At the ML-r2SCAN+D3 level, As<sub>46</sub>Ga<sub>23</sub>S<sub>11</sub>Sb<sub>20</sub> glass (remark: a learned potential made the glass) shows a formation energy E<sub>f</sub> of -0.20 eV atom⁻¹.
At the ML-r2SCAN+D3 level, amorphous Ge43As11Sb14Te32 (remark: a learned potential made the glass) shows a formation energy E<sub>f</sub> of 0.06 eV atom⁻¹.
At the ML-r2SCAN level, amorphous Ga82Sc13Y5 oxide (remark: a learned potential made the glass) shows a formation energy E<sub>f</sub> of -2.47 eV atom⁻¹.
At the ML-r2SCAN level, Si<sub>0.61</sub>Sc<sub>0.3</sub>Mg<sub>0.09</sub>O<sub>1.76</sub> glass (remark: a learned potential made the glass) shows a formation energy E<sub>f</sub> of -3.12 eV atom⁻¹.